Neural-network predictions for known or invented materials (not first-principles results).

We ran ML-r2SCAN+rVV10 on glassy (SiO₂)₀.₆₉₃(Bi₂O₃)₀.₁₅₇(Y₂O₃)₀.₁₅ (remark: a learned potential made the glass) and found that its Young's modulus of elasticity is 70 GPa.
We ran ML-r2SCAN+rVV10 on CuZn(110) on rutile-structured MgF₂(101) (remark: this method failed a lab check) and found that its interfacial work of separation is 0.44 J/m².
When glassy Si₀.₅₈Sr₀.₄₂O₁.₀₇₂N₀.₃₃₉ is calculated with an ML model of a learned potential, the ρ_mass is 3.51 g/cc.
We ran ML-DFT (r2SCAN) on tetragonal CaIrPSi₂ (space group P4/nmm) and found that its estimated band gap is 0.00 eV.
When a (110)-oriented surface of tetragonal ZnMn₂F₆ (space group P4₂/mnm) (from the bulk band edges) is calculated with ML-hybrid DFT (HSE06), the IP is 7.87 eV.
We ran ML-HSEsol on trigonal BaFeAl₄O₈ (space group P-3) and found that its ΔEf is -3.03 eV/atom.
We ran ML-r2SCAN+rVV10 on glassy (B₂O₃)₀.₅₉(Bi₂O₃)₀.₃₁(Sc₂O₃)₀.₁ (remark: a learned potential made the glass) and found that its Young's modulus of elasticity is 52.8 GPa.
We ran ML-DFT (r2SCAN) on hexagonal Na₆WN₄ (space group P6₃mc) and found that its optical dielectric constant is 4.06.